amorphous Si44Al42La14 oxynitride with 40% N
functional: an ML model of a learned potential
density ρ: 3.5 g/cm3

YZrC2 (R-3m), (10-14) surface
functional: ML-DFT (r2SCAN)
WF: 3.8 eV